| formula | symmetry | theory | r.m.s. Fermi speed [×10⁵ m/s] |
|---|---|---|---|
| La<sub>5</sub>Y<sub>2</sub>FeBi<sub>5</sub> | I4/m, tetragonal | ML-r²SCAN+rVV10 | 2.34 |
| Mg<sub>6</sub>NiIn<sub>2</sub> | P-62m, hexagonal | ML-r2SCAN | 7.9 |